| Crystal | Symmetry | Method | Remark | Result |
|---|---|---|---|---|
| non-crystalline Te53Ge20Sb17S10 | - | ML-HSE06 | a learned potential made the glass | predicted band gap excluding tail states 1.35 eV |
| tetragonal Ir8PtPd3 (1 0 0) surface | #123 | ML-r2SCAN | - | surface formation energy 2.48 J/m2 |